crystal & space group & functional & shear elastic modulus [GPa] \\
\hline
Zn$_{2}$Te$_{3}$O$_{8}$ & C2/c, No. 15 & ML-r2SCAN & 23.8 \\
AgGePSe & R3m & ML-r2SCAN & 22.6 \\
Y2Al2Co4Ge3 & P3m1 & ML-r2SCAN & 66 \\
La6FeNiIn2 & I4mm & ML-r2SCAN & 16.9 \\